These calculated values have been blurred a little, so none is exact.

Note on Zn-vacancy-assisted migration of Zn-site In in zinc-blende ZnTe (F-43m, q=-1): highest solute-jump saddle-point energy Esp with approximate HSE06 is about 1.19 eV.
Based on approximate r2SCAN, the highest solute-jump saddle-point energy Esp for Ga-vacancy-assisted migration of Ga-site Sn in zinc-blende GaP (F-43m, q=-2) is estimated at 2.00 eV.
The approximate r2SCAN highest solute-jump saddle-point energy Esp for Al-vacancy-assisted migration of Al-site Fe in zinc-blende AlAs (F-43m, q=-3, unpaired electrons: 5) is about 0.88 eV.
System: C-vacancy-assisted migration of C-site O in 4H-SiC (P6_3mc, q=+2); functional: approximate r2SCAN; highest solute-jump saddle-point energy Esp: about 2.6 eV.
With exchange and correlation described by approximate r2SCAN, the highest solute-jump saddle-point energy Esp for As migration by the vacancy mechanism in TiSi2 (Fddd, C54, on Si's site, paired with a vacancy of Si) is about 0.81 eV.
If approximate r2SCAN is used for B migration by the vacancy mechanism in TiC (Fm-3m, rock-salt, on C's site, paired with a vacancy of C), the resulting highest solute-jump saddle-point energy Esp is 2.74 eV.
Using approximate HSE06, we find that the highest solute-jump saddle-point energy Esp for O-vacancy-assisted migration of O-site S in garnet Al5Y3O12 (Ia-3d, q=0) (remark: At the highest saddle the closed shell isn't the lowest electronic state) is 2.45 eV.
